A machine-learned model estimated all of the following values to approximate the stated functional; they are not calculations or measurements. Some random noise has been added.

Within estimated DFT-r2SCAN, the relaxed work of separation for the NiAl(110)/Ni2B(112) junction incorporating 2/3 ML of F (remark: not checked against measurements) comes to 0.25 J m⁻².
Estimated DFT-r2SCAN | the Cd(0001)/B-ended AlB2(0001) stack with N at 0.86 monolayer coverage between the layers (remark: not checked against measurements) | work of separation after relaxation | about 0.3 J m⁻²
The interface segregation energy (lowest-energy interface site minus semiconductor bulk site) that estimated DFT-r2SCAN assigns to interstitial Nb at the interface between YRh5 (relaxed from COD 1523668) and Si(110) (remark: an idealized interface) is about -2.4 eV.
Note on N on the Si sublattice placed at the HfGe2-on-Si(110) interface (remark: an idealized interface): interface segregation energy (lowest-energy interface site minus semiconductor bulk site) with estimated DFT-r2SCAN is about -2.5 eV.
Based on estimated DFT-HSE06, the binding energy (positive if they attract) (between neutral defects) for the complex formed by vanadium at an interstitial site and O-site C in wurtzite beryllium oxide is estimated at 7.7 eV.
In the case of a W_Ga-Cu_Ga pair in GaN, the Eb (neutral pair from neutral constituents, isolated defects minus complex) from estimated DFT-HSE06 is 1.6 eV.
Turning to the Cu_Ge–S_Ge pair in Ge, the estimated DFT-HSE06 binding energy (positive if they attract) (between neutral defects) amounts to 2.24 eV.
If you need the pair binding energy (energy of the isolated neutral defects minus that of the neutral pair) for the Se vacancy and the Br-on-Se substitution on neighbouring sites in MoSe2 monolayer, estimated DFT-HSE06 gives 1.32 eV.
With the estimated DFT-HSE06 functional, the binding energy of the complex (neutral defects, energy cost of separating the pair) for Ti on Si's site next to interstitial H in HfSiO4 (I41/amd) works out to 1.49 eV.
Estimated work of separation (relaxed separated slabs minus the joined interface, per unit area, with the impurity on its preferred side) for a layer of Na(110) on a substrate of BaO(001) with F at an areal density of 3.3 nm^-2 sandwiched between them (remark: this method failed a lab check: a work of adhesion's change between two substrates) (estimated r2SCAN+rVV10): 0.6 J m⁻².
For reference, the estimated DFT-r2SCAN interfacial dopant segregation energy for the Cu_i defect sitting between the Ti (hcp) film and the Si(110) surface (remark: an idealized interface) is about -1.2 eV.
Property: relaxed adhesion energy (work per area to split the interface, minimized over which surface keeps the impurity); system: the interface between Pt(111) and YOF(0001) containing 9.2 atoms of B per square nanometre (remark: not checked against measurements); estimated DFT-r2SCAN value: about 0.05 J m⁻².
At the estimated r2SCAN+rVV10 level, the film-substrate work of separation (including relaxation, with the impurity remaining on the surface where it is more stable) for Al(111)/V-ended VB2(0001) with O at a coverage of 0.44 ML between film and substrate (remark: this method has passed no lab check, and failed one on pairs that react) is 2.2 J m⁻².
In this work, the solute segregation energy (energy with the dopant at its preferred interface site less that with it in the semiconductor) for an interface between Sc0.9Al0.1O1.5 and Si(001) containing one vanadium atom in an interstitial position (remark: an idealized interface; a learned potential made the glass) at the estimated DFT-r2SCAN level is -1.7 eV.
The incremental interstitial binding energy for the defect in elemental silicon-I made by adding the Na_i defect to a vacancy with four C on neighbouring lattice sites (remark: all defects neutral), according to estimated DFT-HSE06, is about 4.33 eV.
